Estimated by a model fitted to DFT

| Formula | Method | Remark | Work of separation [J/m^2] |
|---|---|---|---|
| Ni(111) on Y2Si2O7(111) (thortveitite structure) | surrogate r2SCAN+rVV10 | this method failed a lab check: a work of adhesion's change between two substrates | 1 |
| TaMoN(001) on PdCoO2(0001) | surrogate r2SCAN+rVV10 | - | 3.5 |
| P63/mmc Hf(10-11) on Pm-3m YMg(110) | surrogate r2SCAN+rVV10 | - | 2.6 |
| Mg2GeO4(110) on MgV2O6(001) | surrogate r2SCAN+rVV10 | - | 1.1 |
| P4/mcc NbTe4(110) on Fm-3m LaN(100) | surrogate r2SCAN+rVV10 | this method failed a lab check: work of separation | 0.8 |
| Pm-3n W(110) on I4/mmm NbPd3(101) | surrogate r2SCAN+rVV10 | - | 5.7 |
| P6/mmm HfB2(0001) on R-3m B6P(0001) | surrogate r2SCAN+rVV10 | this method failed a lab check: work of separation | 6.1 |
| WC-terminated W2C(110) (ζ-Fe2N structure)/Co(0001) interface | surrogate r2SCAN+rVV10 | this method has passed no lab check, and failed one on pairs that react | 4.3 |